- RuAl(110) on BaO-ended BaTiO3(001) (cubic perovskite structure): ML-r2SCAN+rVV10 with HSE06 band edges n-type SBH 1.07 eV
- Mo(110) on BaWO4(001) (scheelite structure): ML-r2SCAN+rVV10 with HSE06 band edges n-type SBH 1.66 eV
- Pd (111) coating on TiO2-terminated cubic perovskite-structured BaTiO3 (001): ML-r2SCAN+rVV10 with HSE06 band edges n-type SBH 0.47 eV
- Cu (001) coating on bixbyite-structured Sc2O3 (110): ML-r2SCAN+rVV10 with HSE06 band edges n-type SBH 2.23 eV
- CuPd (110) coating on wolframite-structured InTaO4 (010): ML-r2SCAN+rVV10 with HSE06 band edges n-type SBH 2.20 eV
- Au(111) on SrO(001) (rock salt structure): ML-r2SCAN+rVV10 with HSE06 band edges n-type SBH 3.25 eV
- TiN (001) coating on β-YF3-structured YF3 (010): ML-r2SCAN+rVV10 with HSE06 band edges n-type SBH 2.26 eV
- Cu3Au (111) coating on wurtzite-structured BeO (10−10): ML-r2SCAN+rVV10 with HSE06 band edges n-type SBH 5.48 eV
- Ga(010) on LaInO3(100) (orthorhombic perovskite structure): ML-r2SCAN+rVV10 with HSE06 band edges n-type SBH 1.15 eV
- Au (001) coating on litharge-structured SnO (001): ML-r2SCAN+rVV10 with HSE06 band edges n-type SBH -0.26 eV
- Cd (0001) coating on fluorite-structured SrF2 (110): ML-r2SCAN+rVV10 with HSE06 band edges n-type SBH 3.66 eV
- Pt (001) coating on β-YF3-structured YF3 (001): ML-r2SCAN+rVV10 with HSE06 band edges n-type SBH 5.38 eV
- TiN (001) coating on Al-terminated γ-LiAlO2-structured LiAlO2 (101): ML-r2SCAN+rVV10 with HSE06 band edges n-type SBH 2.11 eV
- Cr (110) coating on orthorhombic perovskite-structured LaScO3 (001): ML-r2SCAN+rVV10 with HSE06 band edges n-type SBH 1.44 eV
- Fe (110) coating on antifluorite-structured Na2O (111): ML-r2SCAN+rVV10 with HSE06 band edges n-type SBH 2.42 eV
- Ir (111) coating on B-type pentoxide-structured Ta2O5 (110): ML-r2SCAN+rVV10 with HSE06 band edges n-type SBH 2.27 eV